Estimates, from a fitted model

# ML-estimated specific electrical resistance [μΩ·cm]; ML-estimated total thermal conductivity [W/m·K]; ML-estimated ΔH_f [eV/atom]; ML-estimated Debye temperature [kelvin]
AlCa3O: 90 10.5 -1.44 395
Pd3Te4: 43 19.1 -0.37 207
O7Re2Sr2: 110 5.8 -2.36 431